Machine-learning estimates, not calculations

compound	method	remark	W_sep [J/m²]
WSi2(110) [I4/mmm] on Ca3Ti2O7(100) [Cmc2_1]	ML-r2SCAN+rVV10	this method failed a lab check: work of separation	1.33
PtSn(10-11) [P6_3/mmc] on PtIn2(111) [Fm-3m]	ML-r2SCAN+rVV10	-	2.08
TaIr3(100) [Pm-3m] on HoTl(110) [Pm-3m]	ML-r2SCAN+rVV10	-	4.09
Tm2O2S(0001) [P-3m1] on Sb2Te3(0001) [R-3m]	ML-r2SCAN+rVV10	-	0.32